Estimates, from a fitted model

The ML-estimated mean atomic volume of AgPo is usually quoted as 26.2 Å³/atom.
The room-temperature ML-estimated atomic volume of ThPb<sub>4</sub>Bi<sub>4</sub>NiSe<sub>13</sub> is 26.0 Å³.